Estimates, from a fitted model

Columns: ML-estimated band gap E_g [electron volts]; ML-estimated thermal conductivity [W/(m K)]; ML-estimated enthalpy of formation [eV/atom]; ML-estimated nanoindentation hardness [GPa]; ML-estimated maximum zone-centre phonon frequency [cm⁻¹]
CeK₃O₃ | 3.0 1.60 -2.34 2.2 457
Al₂₄CrO₃₉ | 5.0 13.4 -3.38 16 881
Cd₀.₄Mg₀.₆Te | 2.6 1.93 -0.82 1.0 267
NiGa2Se3.57O0.43 [P-3m1] | 1.3 2.92 -0.73 3.0 458
Sr₂La₂ZrFe₂O₁₀ | 2.3 2.47 -3.07 6.6 722
Sr₃Y₂(PS₄)₄ | 3.2 1.05 -1.34 2.5 583
Ba₂Zr₀.₁Hf₀.₉Ag₂Se₅ | 1.4 0.471 -1.44 1.6 217
K₆HgSe₄ | 2.1 0.94 -1.18 0.69 189
Al₂BaS₄ | 5.0 1.95 -1.81 2.4 525
La₂Ga₀.₃₃Sb₀.₇As₀.₃S₅ | 2.0 0.87 -1.65 2.6 392
Ga₃SbO₇ | 4.4 7.8 -2.07 11 885
Sr3In2(AsO4)4 [P21/c] | 3.7 2.11 -2.17 4.5 936
Er₂W(PbO₂)₆ | 2.8 0.86 -2.03 3.2 780
Sr₂V₂NiO₈ | 2.3 2.34 -2.65 5.6 919
K₀.₈V₀.₀₉₆Fe₁.₅₀₄S₂ | 0.61 2.24 -0.91 1.9 434
Li₀.₆Na₀.₄AsSe₂ | 1.5 0.89 -0.62 1.1 319